crystal  space group  theory  size of the spin polarisation at Fermi level [%]
orthorhombic Mn2GaB2  No. 65  ML-DFT (r2SCAN)  0.3